Surrogate-model predictions

We ran ML-predicted r2SCAN+rVV10 on I4/m Ba2CaWO6(110) on Fm-3m LaP(100) and found that its work of separation is 1.49 J/m2.
When Ti3AlN(110) deposited on Ta5Ge3(110) is calculated with ML-predicted r2SCAN+rVV10, the work of separation is 4.36 J/m2.
We ran ML-predicted r2SCAN+rVV10 on Ru(10-10) deposited on Cu3Sn(001) and found that its work of separation is 4.17 J/m2.
When Ir2P(110) deposited on InSb(100) is calculated with ML-predicted r2SCAN+rVV10 (remark: this method failed a lab check: work of separation), the work of separation is 1.96 J/m2.
We ran ML-predicted r2SCAN+rVV10 on HgIn(01-12) deposited on PtAl(100) and found that its work of separation is 1.76 J/m2.
We ran ML-predicted r2SCAN+rVV10 on Nb5Se4(110) deposited on SrGa4(103) and found that its work of separation is 1.04 J/m2.
When tetragonal MoO2(100) deposited on K2SO4(001) is calculated with ML-predicted r2SCAN+rVV10 (remark: this method failed a lab check: work of separation), the work of separation is 0.3 J/m2.
When NbB(010) deposited on Ti4O5(001) is calculated with ML-predicted r2SCAN+rVV10, the work of separation is 3.1 J/m2.
We ran ML-predicted r2SCAN+rVV10 on ScAs(100) deposited on Ce2N2Se(01-11) (remark: this method failed a lab check: work of separation) and found that its work of separation is 1.55 J/m2.
When Fe2B(101) deposited on TiB2(10-11) is calculated with ML-predicted r2SCAN+rVV10, the work of separation is 4.21 J/m2.
We ran ML-predicted r2SCAN+rVV10 on a Na(110)/rutile-type TiO2(101) stack (remark: this method failed a lab check: a work of adhesion's change between two substrates) and found that its work of separation is 1.2 J/m2.
When TiSe2(0001) deposited on Ba2PbO4(001) is calculated with ML-predicted r2SCAN+rVV10 (remark: this method failed a lab check: work of separation), the work of separation is 0.47 J/m2.
We ran ML-predicted r2SCAN+rVV10 on Zr3O(0001) deposited on Pd3Sn(100) and found that its work of separation is 4.86 J/m2.
When Sn(110) deposited on BaF2(110) is calculated with ML-predicted r2SCAN+rVV10 (remark: this method failed a lab check: work of separation), the work of separation is 0.29 J/m2.
When Ir(110) deposited on rhombohedral MoS2(0001) is calculated with ML-predicted r2SCAN+rVV10 (remark: this method failed a lab check: work of separation), the work of separation is 2.05 J/m2.
When Zr3AlN(021) deposited on LiPb(11-20) is calculated with ML-predicted r2SCAN+rVV10, the work of separation is 1.87 J/m2.